{"compound": "cubic Ta6Ni16Al7", "space_group": "Fm-3m, No. 225", "method": "ML-r2SCAN", "intraband plasma frequency [eV]": 2.08}
{"compound": "Sr2Mg3Nb3Mo2", "space_group": "Cmcm", "method": "ML-r2SCAN", "intraband plasma frequency [eV]": 3.06}
{"compound": "triclinic NiRh6Ir2", "space_group": "P-1, No. 2", "method": "ML-r2SCAN", "intraband plasma frequency [eV]": 4.49}
{"compound": "orthorhombic Zr6IrAg5", "space_group": "Immm, No. 71", "method": "ML-r2SCAN", "intraband plasma frequency [eV]": 3.11}
{"compound": "tetragonal Ce2PbH2", "space_group": "I4/mmm, No. 139", "method": "ML-r2SCAN", "intraband plasma frequency [eV]": 1.90}
{"compound": "hexagonal LuTaB4", "space_group": "P6/mmm, No. 191", "method": "ML-r2SCAN", "intraband plasma frequency [eV]": 4.86}
{"compound": "tetragonal Th6Bi3TeOs2Pd3", "space_group": "P4/mmm, No. 123", "method": "ML-r²SCAN+rVV10", "intraband plasma frequency [eV]": 2.82}
{"compound": "CaCu2Sn", "space_group": "P63/mmc", "method": "ML-r2SCAN", "intraband plasma frequency [eV]": 5.14}
{"compound": "Er4Rh7Ge6", "space_group": "Im-3m", "method": "ML-r2SCAN", "intraband plasma frequency [eV]": 2.77}
{"compound": "orthorhombic Yb3Ga5", "space_group": "Cmcm, No. 63", "method": "ML-r2SCAN", "intraband plasma frequency [eV]": 2.53}
{"compound": "cubic Y12Ni6Ga", "space_group": "Im-3, No. 204", "method": "ML-r2SCAN", "intraband plasma frequency [eV]": 1.64}
{"compound": "Mg4Zn8InGa7", "space_group": "Amm2", "method": "ML-r2SCAN", "intraband plasma frequency [eV]": 6.21}